compound, symmetry, theory, maximum piezoelectric coupling k² for the thickness mode [%]
Ga7Te10, R32, ML-r²SCAN+rVV10 and r²SCAN, 0.02
RbGa7SbS12, P2_1, ML-r²SCAN+rVV10 and r²SCAN, 1.21